Surrogate-model predictions

a Ta(110)/HfRu(111) junction was studied in ML-estimated r2SCAN+rVV10, where its work of separation equals 4.77 J m-2.
Within ML-estimated r2SCAN+rVV10, a CdP2(100)/PbSb2O6(10-12) junction is found to have a work of separation of 1.3 J m-2.
a ThO2(111)/Ta3N5(001) junction was studied in ML-estimated r2SCAN+rVV10, where its work of separation equals 1.4 J m-2.
a ZrGe(001)/Au(111) junction was studied in ML-estimated r2SCAN+rVV10, where its work of separation equals 2.26 J m-2.